ML estimates for possibly hypothetical materials (not simulated directly)

PtSeO [P2₁2₁2₁] was studied in ML-r²SCAN+SOC, where its conduction band spin-splitting energy equals 35.9 meV.